Surrogate-model predictions (not first-principles results):

ML-r2SCAN+rVV10 predicts that I4/mmm TiH2(112) on R-3m Pt3Te4(0001) (remark: this method failed a lab check) has a work of separation of 1.25 J/m^2.

ML-r2SCAN+rVV10 predicts that I-42d AgGaS2(101) on I4/mmm GeF4(001) (remark: this method failed a lab check) has a work of separation of 0.17 J/m^2.

ML-r2SCAN+rVV10 gives NbPd3 (001) covered by LaPt2 (100) (remark: this method failed a lab check) a work of separation of 3.62 J/m^2.

ML-r2SCAN+rVV10 predicts that strontium oxide (100) covered by silver oxide (110) (remark: this method failed a lab check) has a work of separation of 1.12 J/m^2.

ML-r2SCAN+rVV10 gives sodium phosphide (10-10) covered by Nb5Ge3 (110) (remark: this method failed a lab check) a work of separation of 1.29 J/m^2.

ML-r2SCAN+rVV10 gives rhombohedral germanium telluride (11-20) covered by tantalum (110) (remark: this method failed a lab check) a work of separation of 2.84 J/m^2.

ML-r2SCAN+rVV10 predicts that strontium selenide (100) covered by barium zirconate (100) (remark: this method failed a lab check) has a work of separation of 1.00 J/m^2.

ML-r2SCAN+rVV10 gives indium tantalate (110) covered by CoPt (001) (remark: this method failed a lab check) a work of separation of 1.88 J/m^2.

ML-r2SCAN+rVV10 gives barium sulfide (100) covered by Ti2AlN (0001) (remark: this method failed a lab check) a work of separation of 1.34 J/m^2.

ML-r2SCAN+rVV10 predicts that R-3m Y2C(0001) on P63mc InN(11-20), fit 2 (remark: this method failed a lab check) has a work of separation of 2.98 J/m^2.

ML-r2SCAN+rVV10 gives P213 CoSi(100) on R-3m NaTmS2(10-14) (remark: this method failed a lab check) a work of separation of 1.11 J/m^2.

ML-r2SCAN+rVV10 predicts that cubic gallium nitride (110) covered by Ca5P3O12F (10-11) (remark: this method failed a lab check) has a work of separation of 1.03 J/m^2.

ML-r2SCAN+rVV10 predicts that niobium pentoxide (100) covered by cadmium diphosphide (100) (remark: this method failed a lab check) has a work of separation of 0.55 J/m^2.

ML-r2SCAN+rVV10 predicts that nickel disilicide (110) covered by silver (111) (remark: this method failed a lab check) has a work of separation of 2.06 J/m^2.

ML-r2SCAN+rVV10 gives P-3m1 Ta2C(10-10) on P42/mnm MgH2(101), fit 2 (remark: this method failed a lab check) a work of separation of 2.67 J/m^2.

ML-r2SCAN+rVV10 gives cubic carbon (100) covered by YPt3 (100), fit 4 (remark: this method failed a lab check) a work of separation of 4.71 J/m^2.

ML-r2SCAN+rVV10 gives magnesium oxide (100) covered by palladium monosilicide (101) (remark: this method failed a lab check) a work of separation of 0.77 J/m^2.

ML-r2SCAN+rVV10 gives Pnma Ni2Ge(101) on P63/mcm Nb5N6(10-10) (remark: this method failed a lab check) a work of separation of 3.38 J/m^2.

ML-r2SCAN+rVV10 gives zinc diphosphide (001) covered by silver chloride (100) (remark: this method failed a lab check) a work of separation of 0.82 J/m^2.

ML-r2SCAN+rVV10 predicts that titanium nitride (100) covered by SnSb2Te4 (0001) (remark: this method failed a lab check) has a work of separation of 0.65 J/m^2.

ML-r2SCAN+rVV10 predicts that P-4m2 Si3Ge(210) [diamond structure (310)] on Pnma Sr2Si(001), fit 2 (remark: this method failed a lab check) has a work of separation of 1.68 J/m^2.

ML-r2SCAN+rVV10 predicts that TmIn3 (100) covered by MgAg (110), fit 4 (remark: this method failed a lab check) has a work of separation of 1.72 J/m^2.

ML-r2SCAN+rVV10 predicts that BiGaO3 (001) covered by strontium metaniobate (010) (remark: this method failed a lab check) has a work of separation of 1.31 J/m^2.

ML-r2SCAN+rVV10 gives lanthanum rhodate (001) covered by Ti8Se3 (001) (remark: this method failed a lab check) a work of separation of 4.64 J/m^2.

ML-r2SCAN+rVV10 gives P4mm BaTiO3(100) on Cmcm SrSn(010) (remark: this method failed a lab check) a work of separation of 1.60 J/m^2.

ML-r2SCAN+rVV10 gives Pm-3m KMgF3(100) on P63/mmc MoTe2(0001) (remark: this method failed a lab check) a work of separation of 0.35 J/m^2.

ML-r2SCAN+rVV10 gives lithium oxide (111) covered by FeNi3 (111) (remark: this method failed a lab check) a work of separation of 0.69 J/m^2.

ML-r2SCAN+rVV10 predicts that silver hexafluoroantimonate (110) covered by Sr2SnS4 (010) (remark: this method failed a lab check) has a work of separation of 0.92 J/m^2.

ML-r2SCAN+rVV10 predicts that antimony trisulfide (101) covered by SrTl (110), fit 2 (remark: this method failed a lab check) has a work of separation of 1.42 J/m^2.

ML-r2SCAN+rVV10 gives P-3m1 PtS2(0001) on F-43m CuI(110) (remark: this method failed a lab check) a work of separation of 0.18 J/m^2.

ML-r2SCAN+rVV10 gives copper dialuminide (110) covered by cubic hafnium oxide (111) (remark: this method failed a lab check) a work of separation of 1.35 J/m^2.

ML-r2SCAN+rVV10 gives yttrium phosphate (110) covered by calcium peroxide (001), fit 2 (remark: this method failed a lab check) a work of separation of 0.58 J/m^2.